Predictions of a model fitted to DFT for real and hypothetical materials.

- amorphous 83.7SiO2–10.5Sc2O3–3.5B2O3–2.3La2O3 (mol%): ML-r²SCAN+rVV10 (remark: a learned potential made the glass) formation energy relative to the pure elements -3.09 eV/atom
- glaserite-type K3TmV2O8: ML-hybrid DFT (HSE06) (remark: 4f levels left out) predicted band gap 4.97 eV
- Ru (0001)/Ta3N5 (011): ML-r²SCAN+rVV10 with HSE06 band edges n-type Schottky barrier height 0.35 eV
- Pm-3m FeNi3(110) on I-42m Ag2ZnSnS4(001): ML-r²SCAN+rVV10 with HSE06 band edges (remark: this method failed a lab check) n-type Schottky barrier height 0.36 eV
- Al1 Fe1 Mn1 Sn1 Zr1 (space group Amm2), Sn_Al + Al_Sn antisite pair, charge: 0: ML-DFT (r2SCAN) ΔE for site exchange of a nearby atom pair 0.39 eV
- Au1 Se10 Zr5 (space group P1): ML-DFT (r2SCAN) E_f -1.39 eV/atom
- CdSe/Zn0.375Cd0.625S on InP(110): ML-HSE06 + spin-orbit coupling (remark: this method failed a lab check) E_c(Zn0.375Cd0.625S) - E_c(CdSe) 0.19 eV
- ScB12 on 4H-SiC(0001): ML-r²SCAN with HSE06 band edges (remark: this method failed a lab check) n-type Schottky barrier height 1.09 eV
- (001)-oriented Cr2 Ga1 Pr1 surface (space group Pmma): ML-BEEF-vdW, on RPBE's structures adsorption energy ΔE_N calculated with the BEEF-vdW functional -1.05 eV
- InGaSb (6.25% In)/InAsP (87.5% P) heterojunction on InAs(001): ML-HSE06 + spin-orbit coupling (remark: this method failed a lab check) E_c(InAs0.125P0.875) - E_c(In0.0625Ga0.9375Sb) -0.45 eV
- InAlAs (43.75% In)/In0.375Al0.625As0.875Sb0.125 heterojunction on In0.0625Ga0.9375Sb(001): ML-HSE06 + spin-orbit coupling (remark: this method failed a lab check) E_c(In0.375Al0.625As0.875Sb0.125) - E_c(In0.4375Al0.5625As) 0.07 eV
- I-42m Ag2ZnSnS4(001) on P63mc InN(0001)A: ML-r²SCAN+rVV10 with HSE06 band edges E_v(Ag2ZnSnS4) - E_v(InN) 0.19 eV